A fitted model's guesses for materials that may not exist.

[ML-r2SCAN with HSE06's shift] Sb0.49Te0.24Se0.19Y0.08 glass (remark: a learned potential made the glass; this method failed a lab check): estimated Tauc gap = 0.64 eV
[ML-r2SCAN with HSE06's shift] amorphous Ta40Bi37La23 oxide (remark: a learned potential made the glass; this method failed a lab check): estimated Tauc gap = 3.96 eV
[ML-r2SCAN with HSE06's shift] non-crystalline In0.36Ge0.34Bi0.3 (remark: a learned potential made the glass; this method failed a lab check): estimated Tauc gap = 0.41 eV
[ML-r2SCAN with HSE06's shift] silicon tantalum oxynitride glass (Si0.54Ta0.46O0.85N0.92) (remark: a learned potential made the glass; this method failed a lab check): estimated Tauc gap = 3.44 eV
[ML-r2SCAN with HSE06's shift] Se0.42Ge0.35In0.23 glass (remark: a learned potential made the glass; this method failed a lab check): estimated Tauc gap = 0.47 eV
[ML-r2SCAN with HSE06's shift] Te0.54Mo0.27S0.19 glass (remark: a learned potential made the glass; this method failed a lab check): estimated Tauc gap = 1.18 eV
[ML-r2SCAN with HSE06's shift] Bi0.54Ge0.46O1.73 glass (remark: a learned potential made the glass; this method failed a lab check): estimated Tauc gap = 3.83 eV
[ML-r2SCAN with HSE06's shift] Te0.79Ge0.12In0.09 glass (remark: a learned potential made the glass; this method failed a lab check): estimated Tauc gap = 0.61 eV
[ML-r2SCAN with HSE06's shift] Al0.66Si0.2Sr0.14O1.53 glass (remark: a learned potential made the glass; this method failed a lab check): estimated Tauc gap = 5.82 eV
[ML-r2SCAN with HSE06's shift] amorphous Ti31Ag13Se22Te34 (remark: a learned potential made the glass; this method failed a lab check): estimated Tauc gap = 1.31 eV
[ML-r2SCAN with HSE06's shift] Ta0.63Si0.27Hf0.1O2.31 glass (remark: a learned potential made the glass; this method failed a lab check): estimated Tauc gap = 4.90 eV
[ML-r2SCAN with HSE06's shift] amorphous B48S33Al19 oxide (remark: a learned potential made the glass; this method failed a lab check): estimated Tauc gap = 7.38 eV
[ML-r2SCAN with HSE06's shift] Ta0.49Hf0.28Si0.23O2.24 glass (remark: a learned potential made the glass; this method failed a lab check): estimated Tauc gap = 4.96 eV
[ML-r2SCAN with HSE06's shift] Te0.39Zr0.37As0.24 glass (remark: a learned potential made the glass; this method failed a lab check): estimated Tauc gap = 1.50 eV
[ML-r2SCAN with HSE06's shift] B0.33Si0.27Y0.25Al0.15O1.64 glass (remark: a learned potential made the glass; this method failed a lab check): estimated Tauc gap = 6.59 eV
[ML-r2SCAN with HSE06's shift] amorphous Ta44Bi25Al19Ti12 oxide (remark: a learned potential made the glass; this method failed a lab check): estimated Tauc gap = 4.20 eV